Estimates for ideal, clean interfaces

1. Sc$_{2}$C(01-11)/ScNi$_{2}$(111) junction: ML-estimated r2SCAN+rVV10 work of separation 3.17 J/m²